## PdB(150) slab [#63]
ML-r2SCAN+rVV10 results
work function: 5.1 eV

## a-TiO2-Bi2O3-La2O3 (molar ratio 82.4:9.4:8.2)
ML-r2SCAN with HSE06's shift results
remark: a learned potential made the glass; this method failed a lab check
predicted Tauc gap: 3.9 eV

## Ca2AuZn3 [Cm]
ML-r²SCAN results
energy of formation: -0.5 eV/atom

## V2W2Mo3 [#12]
ML-r²SCAN results
shear modulus: 114 GPa

## Cu2SiO4 [I-42d], (110) surface
ML-GGA-PBEsol results
ionization energy: 6.8 eV

## Sr2SiS4 [#70], interstitial silicon
ML-DD-RSH-CAM results
remark: further charges may be stable
transition level above valence band (0/-1): 3.4 eV

## BaIn2Sn3 [#191], neutral vacancy on the indium sublattice, μ_In at the In-rich limit
ML-r²SCAN results
defect formation energy: 0.1 eV

## LiZn8GaTe2S8 [#4]
ML-HSE06 results
predicted band gap: 2.9 eV

## interface of InxGa1−xAs (x = 0.375) with CdxMg1−xS (x = 0.8125), coherently strained to (001)-oriented GaAs
ML-HSE06 + spin-orbit coupling results
remark: this method failed a lab check
hole barrier from the first layer into the second: 1.7 eV

## Ca2LaMg2VIn3S11 [I4/mmm]
ML-r²SCAN results
shear modulus: 36 GPa

## P-3m1 ZrTe2(0001) deposited on Pcca BiGaO3(001), coincidence cell 2
ML-r2SCAN+rVV10 with HSE06 band edges results
remark: this method failed a lab check
electron barrier: 0.8 eV

## Zr2TaAl [#160]
ML-r²SCAN results
energy of formation: -0.2 eV/atom

## V4Mo3Ge [P4/mmm], (112) surface
ML-r²SCAN results
work function: 4.5 eV

## LiTlBaMgMoO4(VO4)2 [#147]
ML-r2SCAN+rVV10 results
shear modulus: 30 GPa

## a-Ge34Se27Ga20Hf19
ML-r2SCAN+rVV10 results
remark: a learned potential made the glass
Young's modulus: 68 GPa

## MgZnHgF6 [R32]
ML-HSE06 results
predicted band gap: 4.5 eV